Output of a DFT surrogate for real and hypothetical materials:

Within ML-r2SCAN, NbAs [C2/m] is found to have an electron-phonon resistivity at 300 K of 42 μΩ·cm.
Sc4Fe7Si [No. 164] was studied in ML-PBEsol, where its electron-phonon resistivity at 300 K equals 59 μΩ·cm.
Within ML-r2SCAN, Ti2B [No. 166] is found to have an electron-phonon resistivity at 300 K of 38 μΩ·cm.
Within ML-r2SCAN, Cu3GeS2 [No. 194] is found to have an electron-phonon resistivity at 300 K of 39 μΩ·cm.